Estimates for ideal, clean interfaces

fcc Rh (111) covered by cubic DyH₂ (111) was studied in estimated r²SCAN+rVV10, where its work per unit area to separate the interface into two free surfaces equals 3.33 J/m2.

orthorhombic NiGe (001) covered by tetragonal Ta₅Si₃ (211) was studied in estimated r²SCAN+rVV10, where its work per unit area to separate the interface into two free surfaces equals 3.46 J/m2.

Within estimated r²SCAN+rVV10, hexagonal MoSe₂ (0001) covered by tetragonal WSi₂ (110) (remark: this method failed a lab check: work of separation) is found to have a work per unit area to separate the interface into two free surfaces of 0.7 J/m2.

Within estimated r²SCAN+rVV10, Fm-3m Au(100) on Pm-3m ScAl3(111) is found to have a work per unit area to separate the interface into two free surfaces of 3.12 J/m2.

Y(0001) on TiAl-ended Ti3AlN(001) (antiperovskite structure) was studied in estimated r²SCAN+rVV10 (remark: this method has passed no lab check, and failed one on pairs that react), where its reversible work per unit area to separate the interface into two free surfaces equals 2.49 J/m2.

rhombohedral YOF (0001) covered by hexagonal Cr₂AlC (0001) was studied in estimated r²SCAN+rVV10 (remark: this method failed a lab check: work of separation), where its work per unit area to separate the interface into two free surfaces equals 0.82 J/m2.

Within estimated r²SCAN+rVV10, cubic CoSi₂ (110) covered by hexagonal LaCu₂ (0001) is found to have a work per unit area to separate the interface into two free surfaces of 2.96 J/m2.

M'-GdTaO₄ (111̄) covered by B₂₇-TiB (001) was studied in estimated r²SCAN+rVV10 (remark: this method failed a lab check: work of separation), where its work per unit area to separate the interface into two free surfaces equals 2.02 J/m2.

Within estimated r²SCAN+rVV10, hexagonal BN (0001) covered by cubic Laves phase PrPt₂ (111) (remark: this method failed a lab check: work of separation) is found to have a work per unit area to separate the interface into two free surfaces of 0.65 J/m2.

Within estimated r²SCAN+rVV10, P63/mcm Ti5Si3(10-10) on P4/nmm ZrSiSe(001) is found to have a work per unit area to separate the interface into two free surfaces of 2.27 J/m2.

Within estimated r²SCAN+rVV10, tetragonal CuInSe₂ (101) covered by cubic AuZn (110) (remark: this method failed a lab check: work of separation) is found to have a work per unit area to separate the interface into two free surfaces of 1.02 J/m2.

Within estimated r²SCAN+rVV10, PbFCl-type CaHBr (001) covered by α-Mg₃Sb₂ (0001) is found to have a work per unit area to separate the interface into two free surfaces of 0.26 J/m2.